# Output of a DFT surrogate for materials that may not exist (not first-principles results)

BiS2Br2 [C2/m] was studied in ML-r²SCAN+rVV10, where its m_e* equals 1.08 m0.